Machine-learning estimates, not calculations

BaNb4O6(100)/NaBr(100) stack by estimated r2SCAN+rVV10 (remark: this method failed a lab check: work of separation) -> ideal work of separation 0.81 J/m²
Co2MnGe(100)/MgAl2O4(100) stack by estimated r2SCAN+rVV10 (remark: this method failed a lab check: work of separation) -> ideal work of separation 2.45 J/m²
NaTmS2(10-14)/NaInS2(10-14) stack by estimated r2SCAN+rVV10 -> ideal work of separation 1.08 J/m²
Pd(001) on Ca-ended CaTiO3(010) (orthorhombic perovskite structure) by estimated r2SCAN+rVV10 (remark: this method failed a lab check: a work of adhesion's change between two substrates) -> ideal work of separation 1.39 J/m²
Si3Ge(112) [diamond structure (110)]/KBr(110) stack by estimated r2SCAN+rVV10 -> ideal work of separation 0.38 J/m²
YPt2(110)/cubic CdSe(110) stack by estimated r2SCAN+rVV10 (remark: this method failed a lab check: work of separation) -> ideal work of separation 1.54 J/m²
WC(10-11)/Ba3GeO(010) stack by estimated r2SCAN+rVV10 (remark: this method failed a lab check: work of separation) -> ideal work of separation 1.44 J/m²
LaN(100)/SeO2(100) stack by estimated r2SCAN+rVV10 -> ideal work of separation 0.96 J/m²
AlAs(110)/cubic GaN(110) stack by estimated r2SCAN+rVV10 -> ideal work of separation 1.83 J/m²
NdS(100)/LiI(110) stack by estimated r2SCAN+rVV10 (remark: this method failed a lab check: work of separation) -> ideal work of separation 0.51 J/m²
SmRh(110)/ZrSiS(001) stack by estimated r2SCAN+rVV10 -> ideal work of separation 1.74 J/m²
P42/mnm RuO2(110) on Pm-3n W(100) by estimated r2SCAN+rVV10 -> ideal work of separation 4.32 J/m²
SrGa4(101)/hexagonal NbN(10-12) stack by estimated r2SCAN+rVV10 -> ideal work of separation 3.2 J/m²
CoPt(101)/Ca4Sb2O(001) stack by estimated r2SCAN+rVV10 (remark: this method failed a lab check: work of separation) -> ideal work of separation 1.78 J/m²
YbPd(111)/BaSiF6(11-20) stack by estimated r2SCAN+rVV10 (remark: this method failed a lab check: work of separation) -> ideal work of separation 0.7 J/m²
YPt3(111)/As2Te3(100) stack by estimated r2SCAN+rVV10 (remark: this method failed a lab check: work of separation) -> ideal work of separation 1.68 J/m²